glassy Ga–Ge–Se–S (8 at.% Ga, 16 at.% Ge, 65 at.% Se and 11 at.% S) | ML-r2SCAN+D3 (remark: a learned potential made the glass) | predicted band gap excluding tail states 1.64 eV